Surrogate-model predictions for possibly hypothetical materials

We ran ML-DFT-r2SCAN on Sc and Ge on each other's sites in Sc2Ni2Ge3 in P1 (charge: 0) and found that its energy to exchange two nearby atoms is 2.40 eV. We ran ML-DFT-r2SCAN on LaB2O4Cl in P-1 (remark: without LO-TO splitting) and found that its highest zone-center phonon frequency is 1465 cm-1. We ran an ML model of a learned potential on amorphous SiAlOxNy (Si:Al = 59:41, O:N = 65:35) and found that its density is 2.76 g/cm³. When Sr(111)/LaOCl(001) (matlockite type) is calculated with ML-r2SCAN+rVV10 with HSE06 band edges, the electron barrier is 0.48 eV. When an Y vacancy in VYSeS3 in P-1 is calculated with ML-r2SCAN with HSE06 band edges (remark: further charges may be stable), the transition level above valence band (+1/0) is 0.68 eV. When ordered Ba1.5Ca0.5Si in P2_1/m is calculated with ML-DFT-r2SCAN, the formation energy is -0.46 eV/atom. When the In0.875Al0.125As–Zn0.5Mg0.5Se0.8125Te0.1875 heterointerface (substrate: ZnTe(001)) is calculated with ML-HSE06 + SOC (remark: this method failed a lab check), the hole barrier from the first layer into the second is 0.81 eV. When a-SiO2/a-HfO2 (Tl oxide layer, 10.9×10¹⁴ cations cm⁻²) is calculated with ML-DFT-r2SCAN (remark: a learned potential made the glass; this method failed a lab check; the HfO2 is largely crystalline), the threshold shift is -1.157 V.